Q: What does ML-r2SCAN with HSE06's shift give for amorphous Zn32.5Si5.9B5Ca2.3O54.2 (remark: a learned potential made the glass; this method failed a lab check)?
A: The estimated Tauc gap is 3.15 eV.

Task: estimate the ML-r²SCAN result for Ni2Ge8P2C3N4 (P312, No. 149).
Answer: bulk modulus 110 GPa

Q: What does ML-r2SCAN+rVV10 give for a (32-51) slab of K2AgIrCl6 (R-3, No. 148)?
A: The surface energy is 0.35 J/m².

Q: What does ML-r2SCAN+rVV10 give for a (21-1) slab of ordered Ga2Se0.5S0.5 (P2/c, No. 13)?
A: The work function is 4.36 eV.